Machine-learning estimates for real and hypothetical materials.

[ML-r2SCAN+U] RuNiSc2O6 (space group P2_1/c): c_v at 298 K = 0.550 J/(g K)
[ML-r2SCAN+rVV10] film of tetragonal TiSb2(110) on trigonal SiTe2(0001): contact potential difference Φ(TiSb2) − Φ(SiTe2) = -0.24 eV